Within ML-HSE06 + spin-orbit coupling, indium arsenide/In0.8125Ga0.1875As0.5P0.5, (110) orientation, at the in-plane lattice constant of In0.9375Ga0.0625P (remark: this method failed a lab check) is found to have a VBM of InAs relative to In0.8125Ga0.1875As0.5P0.5 of 0.38 eV.
Within ML-HSE06 + spin-orbit coupling, In0.1875Al0.25Ga0.5625As/indium phosphide, (001) orientation, at the in-plane lattice constant of GaAs (remark: this method failed a lab check) is found to have a VBM of In0.1875Al0.25Ga0.5625As relative to InP of 0.24 eV.